amorphous Sn₂₅.₉Zn₃.₆Ga₂.₈In₃.₂O₆₄.₅ by ML-r2SCAN+rVV10 (remark: a learned potential made the glass) => mean bond length 2.060 Å
rhombohedral Be₂NH (space group R3̄m, No. 166), neutral N vacancy by ML-r2SCAN => change of the net moment by a vacancy 0.728 μB
Zn5Ru2O10 (space group Cccm), at 300 K by ML-r2SCAN => four phonon percent of heat carrying phonons scattering 16.0
Ba2ZnAsP (space group Cmc21) by ML-r2SCAN+rVV10 and r2SCAN => hole polaron binding 22.0 meV